Estimates for ideal, clean interfaces

formula, method, work of separation [J/m²]
film of F-43m BN(100) on Cmcm CsCuO(100), ML-estimated r²SCAN+rVV10, 1.23
film of C2/m Al₂O₃(100) on P4/nmm AgLaOS(001), ML-estimated r²SCAN+rVV10, 0.67
film of Cmcm V₂B₃(010) on Fm-3m Ag(110), ML-estimated r²SCAN+rVV10, 3.02
film of Cmcm VB(010) on Fm-3m ThN(100), ML-estimated r²SCAN+rVV10, 2.53